formula & space group & system & functional & remark & result \\
\hline
MnIrCuGa & No. 216 & - & ML-r2SCAN & - & bulk modulus 180 GPa \\
Zr$_2$Rh$_6$H & No. 225 & - & ML-r2SCAN & - & formation energy -0.74 eV/atom \\
Ni$_3$V$_2$O$_8$ & No. 1 & T/K = 300 & ML-r2SCAN+U & - & isotopically pure lattice thermal conductivity 7.8 W/(m K) \\
Y$_2$MnBiB & No. 5 & (201)-oriented surface & ML-r2SCAN & - & surface energy 1.12 J/m2 \\
amorphous Te61Ba28Ni11 oxide & - & - & ML-r2SCAN with HSE06's shift & a learned potential made the glass; this method failed a lab check & predicted Tauc gap 3.71 eV \\
K4CuTeO6 & P-1, triclinic & - & ML-r2SCAN+U and HSE06 & - & static dielectric constant 8.6 \\
monolayer GaTe supported on PdBi$_2$ & - & - & ML-r2SCAN+rVV10 & - & unrelaxed work of separation 0.27 J/m² \\
melt-quenched amorphous 60Ta$_2$O$_5$-40La$_2$O$_3$ (mol%) & - & - & ML-r2SCAN+rVV10 & a learned potential made the glass & density 7.33 g/cm³ \\
AlAs$_{1-x}$P$_x$ (x = 0.625)/In$_{0.1875}$Al$_{0.3125}$Ga$_{0.5}$As heterojunction on a (110) In$_{0.019}$Ga$_{0.981}$As substrate & - & - & ML-HSE06+SOC & this method failed a lab check & hole barrier from the first layer into the second -0.69 eV \\
GdLi$_3$Se$_3$ & No. 148 & (10$\bar{1}$1)-oriented surface & ML-r2SCAN & - & surface energy 0.43 J/m2 \\
TaB$_2$(10$\bar{1}$2) (P6/mmm) on top of GaAs(110) (F$\bar{4}$3m) & - & - & ML-r2SCAN+rVV10 & this method failed a lab check & work of separation 2.30 J/m² \\
Ge$_2$SbSe & No. 187 & - & ML-r2SCAN & - & bulk modulus 36.0 GPa \\
Dy & P6/mmm & dilute Ag solute & ML-r2SCAN & - & heat of solution from its element -0.09 eV \\
Zr$_5$Ge$_3$/Si(111) & - & - & ML-r2SCAN & - & interface energy 0.52 J/m² \\
Ba$_6$InGa$_3$Pd$_3$ & No. 215 & (100)-oriented surface & ML-PBEsol & - & surface energy 0.47 J/m2 \\
NdTe(100) (Fm$\bar{3}$m) contact to Rb$_2$PaF$_7$(11$\bar{1}$) (C2/c) & - & - & ML-r2SCAN+rVV10 with HSE06 band edges & this method failed a lab check; 4f levels left out & electron barrier 0.44 eV \\